According to ML-r²SCAN, the point defect V_N (q = 0) in GaNNiSc (space group #129) (nitrogen-rich environment) has a formation energy of 3.1 eV.
According to ML-GGA-PBEsol, InSb3Ti2 (space group #115) has a formation energy of -0.4 eV per atom.
At the ML-r²SCAN+rVV10 level, Li4MnGa3BiO9 (space group Cmm2) shows a shear modulus of 39 GPa.
According to ML-r²SCAN+rVV10, Bi2Ca2SSc2(110) surface (space group #139) has a work function of 2.9 eV.
According to ML-r²SCAN with HSE06's shift, amorphous Ta72Si14Zr14 oxide (remark: a learned potential made the glass; this method failed a lab check) has a predicted Tauc gap of 4.8 eV.
According to ML-r²SCAN+U, BaCoGeO4 (space group #173) has a mean electron effective mass of 0.4 electron masses.
According to an ML model of a dielectric-dependent hybrid+SOC, the KNbO3–BaxPb1−xSnO3 (x = 0.5) heterointerface, (001) orientation, at the in-plane lattice constant of KNb0.75Sb0.25O3 (remark: this method failed a lab check) has a hole barrier from the first layer into the second of -0.1 eV.
According to ML-r²SCAN, the Ga–Ta exchange defect in C2GaTa3 (space group #194) (charge: 0) has an energy to exchange two nearby atoms of 4.6 eV.
At the ML-r²SCAN level, amorphous Zn73Si18W9 oxide (remark: a learned potential made the glass) shows a static dielectric constant of 11.
At the ML-r²SCAN+rVV10 level, C12H12N2O2Cr2Ba (space group #43) shows a mean electron effective mass of 12 electron masses.
At the ML-HSE06 level, O8Sr2Te3 (space group #15) shows a predicted band gap of 4.9 eV.
According to ML-r²SCAN, ReRu on top of a-Al2O3, with 2 O/nm² at the interface (remark: a learned potential made the glass) has a unrelaxed work of separation of 1.7 J/m².
According to ML-r²SCAN+rVV10, amorphous Ta64C36 oxynitride with 48% N (remark: a learned potential made the glass) has a density of 7.3 g/cm³.
At the ML-HSE06 level, Be4GaIn7Se2Te14 (space group #8) (remark: without LO-TO splitting) shows a highest zone-center phonon frequency of 533 cm⁻¹.
According to ML-r²SCAN, Ca9Ge7IrPd4 (space group #8) has a plasma frequency of 2.6 eV.
According to ML-r²SCAN+D3, Te-S-Se-Si glass (27 at.% S, 20 at.% Se and 14 at.% Si, balance Te) (remark: a learned potential made the glass) has a predicted gap without tail states of 1.3 eV.
According to ML-r²SCAN, an isolated Bi solute atom in iridium (space group #225) has a heat of solution from its element of 3.0 eV.
At the ML-r²SCAN+U level, Lu2Co(SO4)2(MoO3)2 (space group P-1) shows a hole mass of 12 m_e.
According to an ML model of a learned potential, silicon lanthanum tantalum oxide glass (La/(Si+La+Ta) = 0.32, Ta/(Si+La+Ta) = 0.2) has a density of 4.8 g/cm³.
According to ML-r²SCAN, Fe2Y3(001) surface (space group #139) has a surface energy of 0.7 J/m².
At the ML-r²SCAN+rVV10 with HSE06 band edges level, the point defect Cl_S in S3SeZr2 (space group #12) (remark: further charges may be stable) shows a transition level above valence band (+1/0) of 1.3 eV.
At the ML-RPBE level, C13H23N3O3(01-1) surface (space group #1) shows an adsorption energy of O by RPBE of 2.3 eV.
According to ML-r²SCAN, FeSnSr (space group #2) has a formation energy of -0.3 eV per atom.
According to ML-r²SCAN+rVV10, strontium silicon oxide glass (Sr0.92Si0.08O1.08) (remark: a learned potential made the glass) has a formation energy of -3.0 eV/atom.
According to ML-r²SCAN with HSE06 band edges, the point defect H_i in GeO6Se2 (space group #205) (remark: further charges may be stable) has a transition level above valence band (0/-1) of 4.1 eV.
At the ML-r²SCAN+rVV10 level, Ga3LaTe (space group #221) shows a formation energy of -0.6 eV per atom.
According to ML-GGA-PBEsol, Cl8O2Ti9(0001) surface (space group #166) has a work function of 4.2 eV.
At the ML-r²SCAN level, crystalline RuZrC2 on top of a-HfO2 (remark: a learned potential made the glass; this method failed a lab check) shows an effective work function of 4.3 eV.
According to ML-r²SCAN+rVV10, amorphous Bi72W16As12 oxide (remark: a learned potential made the glass) has a Young's modulus of 43 GPa.
At the ML-r²SCAN+rVV10 level, the Dy(0001) (P63/mmc)/TaSi2(0001) (P6422) interface (remark: this method failed a lab check) shows a work of separation of 3.5 J/m².
At the ML-r²SCAN+rVV10 level, a neutral Al vacancy in CuAl3Te5 (space group P1) (Al-rich) shows a formation energy of 2.5 eV.
At the ML-r²SCAN+rVV10 level, amorphous Si74H26 oxynitride with 8% N (remark: a learned potential made the glass) shows a density of 2.4 g/cm³.